About these data: all values are estimated by a machine-learned model of the named method and are neither calculated nor measured. Some random noise has been added.

Result for one Cr atom in place of a host Ga atom as a nearest neighbour of a single Se atom replacing As in zinc-blende GaAs, surrogate HSE06 level, neutral-pair binding energy: 0.76 eV.
For reference, the surrogate HSE06 trapping energy (energy released when the neutral cluster binds one more neutral interstitial) for a single Fe interstitial held at a complex of one vacancy and three Zn on adjoining lattice sites in Ge (Fd-3m) is about 1.6 eV.
The surrogate HSE06 data give the defect-pair binding energy (all species neutral, positive for attraction) for a complex of the Bi_Zn substitutional defect and one P atom in place of a host Zn atom at nearest-neighbour separation in InGaZnO4 (P2/m) as about 0.9 eV.
For one Co atom in an interstitial position as a nearest neighbour of a single Si atom replacing O in litharge-type SnO, the neutral-pair binding energy (positive when the pair is more stable than its separate neutral parts) at the surrogate HSE06 level of theory is 1.6 eV.
The pair stabilization energy (energy saved by combining two neutral defects into a neutral complex) obtained with surrogate HSE06 for the nearest-neighbour pair of the N adatom and an adsorbed Ni atom in monolayer MoSe2 is about 2.8 eV.
For a single Sb atom replacing Zn next to the Mn_i defect in ZnTe, the association energy (energy released on pairing, with all species neutral) at the surrogate HSE06 level of theory is 1.56 eV.
Within the surrogate HSE06 approximation, the pair binding strength (energy by which the neutral pair lies below its separate neutral constituents) for a defect pair in SiGe (F-43m) with S substituting for Si next to the Al-on-Si substitution takes the value 1.59 eV.
Within surrogate HSE06, the binding energy (cost of moving the two defects far apart, all species neutral) for the B interstitial and one P atom in place of a host Hf atom side by side in HfO2 (Pca21) comes to about 3.4 eV.
Question: For a single vanadium interstitial in the first coordination shell of N substituting for Ge in Ge, what is the neutral complex binding energy in surrogate HSE06? Answer: 3.4 eV.
What does surrogate HSE06 give for the capture energy (drop in energy on adding one neutral interstitial to the neutral cluster) of a single Hf interstitial attached to the dopant-decorated vacancy Be4V in silicon? 2.5 eV.
Within the surrogate r2SCAN approximation, the best-site segregation energy (interface minus semiconductor interior) for substitutional Zn at the Si(001) face beneath a layer of Rh2Ge (Co2Si type) (remark: an idealized interface) takes the value about -2.2 eV.
Surrogate HSE06 predicts the pair stabilization energy (energy saved by combining two neutral defects into a neutral complex) for the nearest-neighbour pair of one Al atom in an interstitial position and a single F atom replacing Si in silicon to be 4.50 eV.
What does surrogate r2SCAN give for the best-site segregation energy of the amorphous Al2O3/Si3Ge(001) heterointerface hosting Sb on a host lattice site (remark: an idealized interface; a learned potential made the glass)? -1.2 eV.
The surrogate r2SCAN dopant segregation energy for Zn on a host lattice site at the plane of contact between Ru and Si(111) (remark: an idealized interface) is about -1.9 eV.
[surrogate HSE06] The defect-pair binding energy (all species neutral, positive for attraction) for monolayer MoSe2 containing the Ag_Mo substitutional defect and one Zr atom in place of a host Mo atom as nearest neighbours is about 0.8 eV.
